{"compound": "Cu2GaSe3", "space_group": "Cc", "method": "ML-r²SCAN", "energy of formation [eV/atom]": -0.47}